Crystal	Theory	Remark	Electron barrier from InP into Hg0.375Mg0.625Se [eV]
InP/Hg0.375Mg0.625Se on ZnTe(001)	ML-HSE06 + SOC	this method failed a lab check	-0.03